Output of a DFT surrogate for known or invented materials (not simulated directly):

Task: estimate the ML-r2SCAN+rVV10 result for amorphous Zr–W–Pb–Sn–O (18.8 at.% Zr, 5.9 at.% W, 5 at.% Pb, 3.3 at.% Sn and 67 at.% O) (remark: a learned potential made the glass).
Answer: ρ 6.2 g/cm3

Task: estimate the ML-r2SCAN+rVV10 with HSE06 band edges result for the cubic YMg (100)/rhombohedral BiFeO3 (11-20) contact (remark: this method failed a lab check).
Answer: Schottky barrier to the conduction band 0.9 eV

Task: estimate the ML-r2SCAN result for Ge2RuO6 (No. 5).
Answer: formation enthalpy -1.5 eV atom⁻¹

Q: What does ML-r2SCAN give for potassium in tantalum at 650 K?
A: The free energy of grain boundary segregation is -1.8 eV.

Q: What does ML-r2SCAN with HSE06 band edges give for Nb on Hf's site in RbHfF5 (Cmce) (in the growth that favours it most) (remark: further charges may be stable)?
A: The defect formation enthalpy with the Fermi energy at midgap is 0.5 eV.

Task: estimate the ML-r2SCAN+rVV10 result for amorphous Zr82Ta18 oxide (remark: a learned potential made the glass).
Answer: formation energy per atom -3.5 eV atom⁻¹

Q: What does ML-r2SCAN+U give for Na7PrZn6Se2O17 (C2/c) (at 300 K)?
A: The isotopically pure κph is 2.3 W m⁻¹ K⁻¹.

Q: What does ML-r2SCAN give for a crystalline Nb3HfC4/a-ZrO2 gate stack (remark: a learned potential made the glass; this method failed a lab check)?
A: The eWF is 4.0 eV.

Task: estimate the ML-r2SCAN result for NbNi4In intermetallic (No. 63).
Answer: Drude plasma frequency 2.7 eV

Task: estimate the ML-r2SCAN+rVV10 with HSE06 band edges result for an I(Te) center in barium tritelluride (No. 113) (remark: further charges may be stable).
Answer: (+1/0) defect level above the top of the valence band 1.0 eV

Task: estimate the ML-r2SCAN+rVV10 with HSE06 band edges result for Fm-3m LiCl(100) on P63/mmc WSe2(0001).
Answer: VBO (film relative to the substrate) -2.8 eV

Task: estimate the ML-r2SCAN result for iron bismuth oxide (Fe3Bi5O12) (No. 217) (at T = 300 K).
Answer: isotopically pure κph 1.5 W m⁻¹ K⁻¹

Q: What does ML-r2SCAN give for Ti3Be16SiSb8Te12 (No. 2)?
A: The r2SCAN high-frequency relative permittivity is 11.

Task: estimate the ML-HSE06 result for a Li(Se) center in yttrium silver scandium selenide (YAg3Sc2Se6) (No. 12) (remark: further charges may be stable).
Answer: (0/-1) defect level above the top of the valence band 1.4 eV

Q: What does ML-r2SCAN+rVV10 with HSE06 band edges give for monolayer WSi2N4 on As(01-12) (remark: this method failed a lab check)?
A: The Schottky barrier to the conduction band is 1.4 eV.

Q: What does ML-r2SCAN+rVV10 give for a two-layer CuAlP2Se6 slab (remark: this method failed a lab check)?
A: The interlayer separation energy is 0.27 J m-2.